Estimated by a model fitted to DFT

tetragonal Ta3B2(110) on orthorhombic yttrium fluoride (010) was studied in ML-estimated r²SCAN+rVV10 (remark: this method failed a lab check: work of separation), where its interface separation energy equals 1.09 J m-2. Within ML-estimated r²SCAN+rVV10, tetragonal Hf5Te4(100) on cubic niobium-germanium(100) is found to have an interface separation energy of 2.58 J m-2. NaCl-type protactinium nitride (111) on tetragonal magnesium hydride (100) was studied in ML-estimated r²SCAN+rVV10 (remark: this method failed a lab check: work of separation), where its interface separation energy equals 2.01 J m-2. Within ML-estimated r²SCAN+rVV10, Fm-3m CoSi2(111) on C2/m Hf2Te(001) is found to have an interface separation energy of 1.57 J m-2. Within ML-estimated r²SCAN+rVV10, body-centered cubic potassium(111) on Mn5Si3-type pentatitanium trisilicide (0001) is found to have an interface separation energy of 1.09 J m-2. Within ML-estimated r²SCAN+rVV10, Immm Ti3B4(001) on Pca21 HfO2(100) (remark: this method failed a lab check: work of separation) is found to have an interface separation energy of 2.1 J m-2. cubic LaRh2(100) on trigonal Ag2BaS2(0001) was studied in ML-estimated r²SCAN+rVV10 (remark: this method failed a lab check: work of separation), where its interface separation energy equals 2.29 J m-2. Within ML-estimated r²SCAN+rVV10, cubic boron arsenide (110) on monoclinic ditellurium pentoxide (10-1) is found to have an interface separation energy of 2.19 J m-2.